Approximate values: calculated results with some random noise added.

Using approximate r2SCAN+rVV10 with HSE06 band edges, we find that the p-type barrier height for ZrN(100)/monolayer arsenene (remark: the sheet didn't stay whole; this method failed a lab check: a barrier's change between two contacts, against spectra) is about 1.38 eV.
For the titanium-oxygen pair (Ti_Hf–O_i) in monoclinic hafnium(IV) oxide (#14), we find the approximate hybrid DFT (HSE06) binding energy Eb (Ti_Hf′′ + O_i′′ ⇌ (Ti_Hf-O_i)′′′′, isolated defects minus complex) to be about -0.80 eV.
For the binding energy Eb (neutral pair from neutral constituents, isolated defects minus complex) of the silicon-tin pair (Si_Ga–Sn_Ga) in beta-gallium sesquioxide (#12), approximate hybrid DFT (HSE06) yields about -0.3 eV.
System: Fm-3m NaH(100) on I4/mmm La2O2Te(103); functional: approximate r2SCAN+rVV10 with HSE06 band edges; conduction-band offset (NaH minus La2O2Te): 0.23 eV.
The table lists the approximate r2SCAN (VASP, on a learned potential's structure, cutoff ev: 450, mesh ang: 32, semicore: True) grain boundary segregation energy per defect for a (10-15) grain boundary in Ru with C in hole 2 as -1.3 eV.
Within the approximate DFT (r2SCAN) approximation, the E_f^vac for ruthenium-vacancy-assisted migration of ruthenium-site palladium in hcp elemental ruthenium takes the value 3.22 eV.
Within the approximate hybrid DFT (HSE06) approximation, the highest transition-state energy among solute hops for germanium-vacancy-assisted migration of germanium-site silicon in rutile germanium(IV) oxide (4- charge state) takes the value 2.2 eV.
With exchange and correlation described by approximate hybrid DFT (HSE06), the ΔEm for 3D migration for tellurium-vacancy-assisted migration of tellurium-site arsenic in zinc-blende cadmium(II) telluride (1+ charge state) is about 1.64 eV.
The approximate HSE06 + spin-orbit coupling result for the valence-band offset (InAs0.6875Sb0.3125 minus In0.375Ga0.625As0.0625Sb0.9375) of the InAs1−xSbx (x = 0.3125)–In0.375Ga0.625As0.0625Sb0.9375 heterointerface, coherently strained to (001)-oriented InAs0.6875Sb0.3125 (remark: a layer has next to no gap) is about -0.34 eV.
With the approximate DFT (r2SCAN) functional, the barrier to migration in the [0 0 1] direction for interstitial boron (B_i) diffusion in hcp elemental ruthenium works out to 1.36 eV.
The approximate DFT (r2SCAN) data give the migration energy for two-dimensional diffusion in the (0 0 1) plane for selenium-vacancy-assisted migration of selenium-site nitrogen in bulk 2H-tungsten(IV) selenide (1+ charge state) as 2.97 eV.
In the approximate DFT (r2SCAN) description of Si_Ge at the GaAs/Ge(001) heterointerface (1.55×10¹⁴ atoms/cm²), the energy on the substitutional site in the interior of Ge relative to the main interface site is 0.1 eV.
For the change in band lineup (Al0.25Ga0.75N minus GaN) of Fe substituting for Al or Ga at the Al0.25Ga0.75N/GaN(0001) interface (2.85×10¹⁴ atoms/cm²), approximate hybrid DFT (HSE06) yields about -0.01 eV.
The E_seg (relative to bulk GaAs) for an interstitial oxygen impurity at the film-substrate interface of GaAs on Ge(001) (0.78×10¹⁴ atoms/cm²) (remark: a nearly equal site gives another shift), according to approximate DFT (r2SCAN), is -0.55 eV.
For Cmcm Sr2Ta2O7(010) on Fm-3m Mg2Ge(110), the conduction-band offset (Sr2Ta2O7 minus Mg2Ge) at the approximate r2SCAN+rVV10 with HSE06 band edges level of theory is about 0.03 eV.
For the AlN–In0.125Al0.5Ga0.375N heterointerface, coherently strained to (0001)-oriented AlN (remark: this method failed a lab check: barrier for holes), approximate HSE06 + spin-orbit coupling gives the valence-band offset (AlN minus In0.125Al0.5Ga0.375N) as about -0.65 eV.
